amorphous Al62B17Zr13Si8 oxynitride with 46% N
functional: ML-r2SCAN meta-GGA
remark: a learned potential made the glass
total dielectric constant (electronic + ionic): 10.6

amorphous Se53Te47
functional: ML-r2SCAN meta-GGA
remark: a learned potential made the glass
total dielectric constant (electronic + ionic): 23.4